Learned estimates of DFT results for real and hypothetical materials (not simulated directly)

With ML-r²SCAN with HSE06 band edges, we obtain for an As vacancy in rhombohedral In2CaAs2 in No. 166 (at the allowed chemical potentials that minimize its formation energy) (remark: further charges may be stable) a ΔH_f (E_F = E_VBM + E_g/2) of 1.57 eV. Calculations on a La-on-Sr substitution in tetragonal GaSr2BaO4F in No. 140 (at the allowed chemical potentials that minimize its formation energy) with ML-r²SCAN with HSE06 band edges (remark: further charges may be stable) yield a ΔH_f (E_F = E_VBM + E_g/2) of -0.30 eV. Calculations on the S self-interstitial in rhombohedral SnCaS3 in No. 148 (at the allowed chemical potentials that minimize its formation energy) with ML-r²SCAN+rVV10 with HSE06 band edges (remark: further charges may be stable) yield a ΔH_f (E_F = E_VBM + E_g/2) of 1.11 eV. Calculations on a F-on-Se substitution in monoclinic RbBSe3 in No. 14 (at the allowed chemical potentials that minimize its formation energy) with ML-r²SCAN+rVV10 with HSE06 band edges (remark: further charges may be stable) yield a ΔH_f (E_F = E_VBM + E_g/2) of 1.12 eV. With ML-r²SCAN with HSE06 band edges, we obtain for interstitial Na in Na2Cu4S3 in C2/m (in the growth that favours it most) (remark: further charges may be stable) a ΔH_f (E_F = E_VBM + E_g/2) of 1.89 eV. Calculations on a N-on-As substitution in β-LiAsSe2 (at the allowed chemical potentials that minimize its formation energy) with ML-r²SCAN with HSE06 band edges (remark: further charges may be stable) yield a ΔH_f (E_F = E_VBM + E_g/2) of 2.33 eV. Calculations on a Se vacancy in orthorhombic Pt3Ta2Se8 in No. 55 (at the allowed chemical potentials that minimize its formation energy) with ML-r²SCAN with HSE06 band edges (remark: further charges may be stable) yield a ΔH_f (E_F = E_VBM + E_g/2) of 1.60 eV. Calculations on Ge vacancy in HfGe3O8 in P1 (in the growth that favours it most) with ML-r²SCAN with HSE06 band edges (remark: further charges may be stable) yield a ΔH_f (E_F = E_VBM + E_g/2) of 6.00 eV. Calculations on an Ag vacancy in hexagonal AgBaP in No. 194 (at the allowed chemical potentials that minimize its formation energy) with ML-r²SCAN with HSE06 band edges (remark: further charges may be stable) yield a ΔH_f (E_F = E_VBM + E_g/2) of -0.12 eV. With an ML model of the study of a defect (r²SCAN, against HSE06's band edges), we obtain for a B-on-Si substitution in tetragonal ordered Ge0.75Si0.25 in No. 115 (remark: further charges may be stable) a defect formation energy E_f (E_F at midgap, most favorable chemical potentials) of 0.73 eV. Calculations on Si vacancy in Ba3Si8P14 in P21/c (in the growth that favours it most) with ML-r²SCAN with HSE06 band edges (remark: further charges may be stable) yield a ΔH_f (E_F = E_VBM + E_g/2) of 1.30 eV. With ML-r²SCAN with HSE06 band edges, we obtain for S vacancy in TlInP2S7 in C2 (in the growth that favours it most) (remark: further charges may be stable) a ΔH_f (E_F = E_VBM + E_g/2) of 0.75 eV.